Within ML-DFT-r2SCAN, Al₃CuFe₃Ti [P1̄, no. 2] is found to have an estimated band gap of 0.00 eV.
Within ML-DFT-r2SCAN, CaMnTa [P6̄2m, no. 189] is found to have an estimated band gap of 0.00 eV.
Within ML-DFT-r2SCAN, Y4NiGe7 [P6/mmm] is found to have an estimated band gap of 0.00 eV.
Within ML-DFT-r2SCAN, La5ZnSn2 [I4/mcm] is found to have an estimated band gap of 0.00 eV.
Al₄Pd₃Pt [Amm2, no. 38] was studied in ML-DFT-r2SCAN, where its estimated band gap equals 0.00 eV.
Within ML-DFT-r2SCAN, TiMo2Sn [Cmcm] is found to have an estimated band gap of 0.00 eV.
DyIn₈Mg₂Pd₄Sr [Cmmm, no. 65] was studied in ML-DFT-r2SCAN (remark: 4f levels left out), where its estimated band gap equals 0.00 eV.
Within ML-DFT-r2SCAN, C₃Ge₃Nb₂V₄ [C2/c, no. 15] is found to have an estimated band gap of 0.00 eV.
Within ML-DFT-r2SCAN, Ba₂CaO₆ [C2/m, no. 12] is found to have an estimated band gap of 2.95 eV.
Within ML-DFT-r2SCAN, C₅H₁₁ClN₄O [P2₁, no. 4] is found to have an estimated band gap of 4.46 eV.
GeLaO₆SrV [I4̄, no. 82] was studied in ML-r2SCAN+U, where its estimated band gap equals 1.35 eV.
Within ML-DFT-r2SCAN, Co3Ni5Ge2Te18Pd7 [Pmc21] is found to have an estimated band gap of 0.00 eV.
Within ML-rev-vdW-DF2, CoScTe [F4̄3m, no. 216] is found to have an estimated band gap of 0.95 eV.
Within ML-DFT-r2SCAN, Ni₃PtS₂₃U₆V₄ [R3̄, no. 148] is found to have an estimated band gap of 0.00 eV.
Within ML-DFT-r2SCAN, Au₃Ge₄La₂Ru [P4̄m2, no. 115] is found to have an estimated band gap of 0.00 eV.
Co₂CsHo₄S₄Se [C222₁, no. 20] was studied in ML-DFT-r2SCAN (remark: 4f levels left out), where its estimated band gap equals 0.00 eV.